{"formula": "TmIn3 (110) (Pm-3m)/LaInO3 (110) (Pnma) stack", "xc": "ML-r²SCAN+rVV10", "shortest film–substrate distance [Å]": 2.07}
{"formula": "BeO2H2 (001) (P212121)/Ti5Si3 (0001) (P63/mcm) stack", "xc": "ML-r²SCAN+rVV10", "shortest film–substrate distance [Å]": 1.93}
{"formula": "P-3m1 CaMg2Sb2(0001) on P6/mmm TiB2(10-11)", "xc": "ML-r²SCAN+rVV10", "shortest film–substrate distance [Å]": 2.29}
{"formula": "YPt2 (110) (Fd-3m)/Mo (110) (Im-3m) stack", "xc": "ML-r²SCAN+rVV10", "shortest film–substrate distance [Å]": 2.53}
{"formula": "Fm-3m YSe(100) on Cmcm ScGe(010), fit 3", "xc": "ML-r²SCAN+rVV10", "shortest film–substrate distance [Å]": 2.78}
{"formula": "Pd3B (010) (Pnma)/InS (101) (Pnnm) stack", "xc": "ML-r²SCAN+rVV10", "shortest film–substrate distance [Å]": 2.33}
{"formula": "K3Bi (10-11) (P63/mmc)/GeS (100) (Pnma) stack", "xc": "ML-r²SCAN+rVV10", "shortest film–substrate distance [Å]": 2.89}
{"formula": "TaC (100) (Fm-3m)/LaPb3 (100) (Pm-3m) stack", "xc": "ML-r²SCAN+rVV10", "shortest film–substrate distance [Å]": 2.64}
{"formula": "CoAl2O4 (100) (Fd-3m)/CaTiO3 (010) (Pnma) stack", "xc": "ML-r²SCAN+rVV10", "shortest film–substrate distance [Å]": 1.80}
{"formula": "Ba2ZnN2 (101) (I4/mmm)/AlF3 (10-14) (R-3c) stack", "xc": "ML-r²SCAN+rVV10", "shortest film–substrate distance [Å]": 2.73}
{"formula": "FeSi (100) (P213)/CdSe (0001)A (P63mc) stack", "xc": "ML-r²SCAN+rVV10", "shortest film–substrate distance [Å]": 2.35}
{"formula": "I4/m Ti5Se4(110) on P-31m CdAs2O6(10-10)", "xc": "ML-r²SCAN+rVV10", "shortest film–substrate distance [Å]": 1.81}
{"formula": "Fm-3m NaCl(100) on P4/mbm Hf3Si2(110)", "xc": "ML-r²SCAN+rVV10", "shortest film–substrate distance [Å]": 2.64}
{"formula": "P21/c Ba2Bi2O5(100) on Pmc21 AlInN2(100) [wurtzite (11-20)]", "xc": "ML-r²SCAN+rVV10", "shortest film–substrate distance [Å]": 1.76}
{"formula": "PtO2 (110) (Pnnm)/SrHg (100) (Pm-3m) stack, fit 4", "xc": "ML-r²SCAN+rVV10", "shortest film–substrate distance [Å]": 2.29}
{"formula": "BiO2 (111) (C2/c)/Ca4As2O (001) (I4/mmm) stack, fit 2", "xc": "ML-r²SCAN+rVV10", "shortest film–substrate distance [Å]": 2.06}